| Crystal | Space group | System | Functional | Remark | Result |
|---|---|---|---|---|---|
| GeS monolayer/AuAl2(111) interface | - | - | ML-r²SCAN+rVV10 with HSE06 band edges | this method failed a lab check | electron barrier 0.96 eV |
| GaAsP (68.75% P)/InAlP (75% In) heterostructure on a (001) GaAs substrate | - | - | ML-HSE06 with spin–orbit coupling | this method failed a lab check | hole barrier from the first layer into the second 0.32 eV |
| ZrNi3Ge2 | C2/m | - | ML-r²SCAN, quasi-harmonic to first order | - | mean linear thermal expansion at 300 K by r2SCAN 10.4 10⁻⁶/K |
| AgCuI2 | C2/c | - | ML-HSEsol | - | static dielectric constant 7.4 |
| FrK2Sc(PO4)2 | P-3m1 | - | ML-r2SCAN | - | formation energy -2.77 eV/atom |
| Ge27S49Te14Se10 glass | - | - | ML-r²SCAN+rVV10 | a learned potential made the glass | formation energy -0.19 eV/atom |
| P3Pb3Zn4 (010) surface | Cmcm | - | ML-r2SCAN | - | work function 3.89 eV |
| a-ZrO2 with a BaCr metal gate | - | - | ML-r2SCAN | a learned potential made the glass | unrelaxed work of separation 2.78 J/m² |
| Cs2Al4SnTe8 | C2 | - | ML-r2SCAN | - | shear modulus 8.4 GPa |
| InAs0.125N0.875/In0.375Ga0.625As0.3125Sb0.6875 heterostructure on a (001) InAs substrate | - | - | ML-HSE06 with spin–orbit coupling | this method failed a lab check | electron barrier from the first layer into the second 0.54 eV |
| La4Sc10Fe5Ni5 | Amm2 | (010) surface | an ML model of the study of adsorption in HSE06 (starting from r²SCAN's structures) | - | adsorption energy of S by HSE06 -3.60 eV |
| Ba4PtTi2O10 | Cmce | Al on Ti's site | ML-r²SCAN with HSE06 band edges | further charges may be stable | transition level above valence band (0/-1) 0.86 eV |
| amorphous Si64Mg36 oxynitride with 69% N | - | - | ML-r²SCAN+rVV10 | a learned potential made the glass | density 2.92 g/cm³ |
| a-HfSiO4 with a NbSi metal gate | - | - | ML-r2SCAN | a learned potential made the glass; this method failed a lab check | effective work function 4.28 eV |
| Zn2Ti5O12 | R-3 | - | ML-r²SCANh | without LO-TO splitting | highest zone-center phonon frequency 787 cm-1 |
| SrHf(PO4)2 (112) surface | C2/c | - | ML-r2SCAN | - | surface energy 0.76 J/m2 |
| ScTiSnP | P-6m2 | - | ML-r2SCAN | - | plasma frequency 3.45 eV |
| GaN/a-Ta0.7Al0.3O2.2 interface | - | - | ML-r²SCAN with hybrid band edges | a learned potential made the glass; this method failed a lab check | electron barrier 1.61 eV |
| Si0.58Y0.32Al0.1O0.933N0.572 glass | - | - | an ML model of a learned potential | - | density 3.66 g/cm³ |
| film of Co(0001) on SiO2(0001) (quartz type) | - | - | ML-r²SCAN+rVV10 with HSE06 band edges | - | electron barrier 2.85 eV |
| Ag2Si2O5 | I-4 | at 300 K | ML-r2SCAN | - | isotopically pure lattice thermal conductivity 1.30 W/(m K) |
| BiBO3 | P3m1 | at 300 K | ML-r²SCAN+U | - | isotopically pure lattice thermal conductivity 3.03 W/(m K) |
| InGaAs (56.25% In)/In0.375Al0.625As0.375Sb0.625 heterostructure on a (001) InP substrate | - | - | ML-HSE06 with spin–orbit coupling | this method failed a lab check | electron barrier from the first layer into the second 0.97 eV |
| Rb2LiCrF6 | Fm-3m | - | ML-r²SCAN+U and HSE06 | - | electronic permittivity 2.24 |